According to ML-r2SCAN+rVV10, fcc Al(110) grown on monoclinic TaON(100) has an interfacial dipole of -0.92 eV.
According to ML-r2SCAN, cubic Mg-Ir-Y compound Mg2IrY (space group #225) has an optical absorption per unit volume of a small spherical particle in water between 700 and 1350 nm of 9.0 μm²/μm³.